None of the values below was calculated or measured; each is a machine-learned estimate of what the named method would yield. Some random noise has been added.

For reference, the surrogate r²SCAN relaxed work of separation for Ti-ended PbTiO₃ (100) covered first with Cl at a dose of 1.1e15 cm^-2 and then with Ru (0001) (remark: not checked against measurements) is 0.06 J/m2.
The surrogate r²SCAN best-site segregation energy (interface minus semiconductor interior) for an extra Ru atom between lattice sites at the boundary between Si (111) and a film of NbGe₂ (CrSi2 type) (remark: an idealized interface) is about -2.33 eV.
For a substitutional P atom at the GdSi/Si (110) interface (remark: an idealized interface), we find the surrogate r²SCAN segregation energy (energy change on moving the dopant from inside the semiconductor to its most stable interface site) to be -1.1 eV.
The surrogate HSE number for the E_bind (neutral defects, energy cost of separating the pair) of a defect pair of a N interstitial defect and vanadium incorporated on the Si sublattice in zincblende Si0.5Ge0.5 (ordered alloy phase) is 2.8 eV.
[surrogate HSE] The complex binding energy (neutral pair from neutral constituents, positive means attraction) for an interstitial sodium atom paired with a substitutional silver atom (Na_i–Ag_Ge) in α-Ge is about 0.9 eV.
Based on surrogate HSE, the E_bind (positive means attraction) for neutral pair from neutral constituents for the (W_Ge + Mg_Si) complex in zincblende SiGe (F-43m, an ordered alloy) is estimated at 0.62 eV.
The interfacial work of separation (both surfaces relaxed, impurity retained by the one that binds it more strongly) for Cr (110) deposited over 10.7 atoms of N per square nanometre on VSi-ended V₃Si (001) (remark: not checked against measurements), according to surrogate r²SCAN, is 3.5 J/m2.
